Surrogate-model predictions

Calculations on Fm-3m KI(110) on F-43m BN(110) with estimated r2SCAN+rVV10 yield a W_sep of 0.3 J/m2. With estimated r2SCAN+rVV10, we obtain for a cubic RhSi(110)/cubic CdS(110) stack (remark: this method failed a lab check: work of separation) a W_sep of 1 J/m2. With estimated r2SCAN+rVV10, we obtain for a hexagonal Ru(10-11)/cubic ScPd₃(111) stack a W_sep of 4.3 J/m2. Calculations on a cubic MgSe₂(110)/tetragonal ZrO₂(100) stack with estimated r2SCAN+rVV10 yield a W_sep of 1 J/m2.